Estimates, from a fitted model

This thesis concerns HoMn3Fe3As9P, which has an ML-estimated highest optical phonon frequency of 422 cm⁻¹.

Li0.3La2Cu0.7O4's ML-estimated maximum zone-centre phonon frequency is 670 cm⁻¹.

We note that NbDyGe has an ML-estimated highest optical phonon frequency of 229 cm⁻¹.

Using P63/mmc Na0.75CoO0.5S1.5? Its ML-estimated highest optical phonon frequency is 62.3 meV.

The ML-estimated highest phonon frequency of Rh0.2175Ru0.6525NiSb [F-43m] equals 288 cm-1.

Ca(HSe)2 -> ML-estimated highest phonon frequency: 2249 cm⁻¹